{"formula": "AgGaO₂(101) [I-42d] deposited on zircon-type ThSiO₄(100)", "xc": "ML-r²SCAN+rVV10", "minimum distance across the interface d_min [Å]": 1.95}
{"formula": "Pm-3m RuAl(110) on Pnma CaTiO3(010)", "xc": "ML-r²SCAN+rVV10", "minimum distance across the interface d_min [Å]": 1.89}
{"formula": "hexagonal SrPd₅(10-10) deposited on orthorhombic BaCu₂S₂(100)", "xc": "ML-r²SCAN+rVV10", "minimum distance across the interface d_min [Å]": 2.36}
{"formula": "hexagonal Ti₃Se₄(10-10) deposited on hexagonal WSe₂(0001)", "xc": "ML-r²SCAN+rVV10", "minimum distance across the interface d_min [Å]": 2.72}